Surrogate-model predictions

{"formula": "Pm-3m KZnF3(100) on P-3m1 La2O2Se(01-11)", "xc": "ML-estimated r²SCAN+rVV10", "separation work [J m-2]": 1.2}
{"formula": "Mn₅Ge₃(101̄0) [P6₃/mcm]/Ru(0001) [P6₃/mmc] interface", "xc": "ML-estimated r²SCAN+rVV10", "separation work [J m-2]": 3.8}
{"formula": "Pt₃Si(110) [C2/m]/RuB₂(001) [Pmmn] interface", "xc": "ML-estimated r²SCAN+rVV10", "separation work [J m-2]": 4.8}
{"formula": "Fdd2 PdF4(100) on C2/c Nb2O5(100)", "xc": "ML-estimated r²SCAN+rVV10", "separation work [J m-2]": 0.9}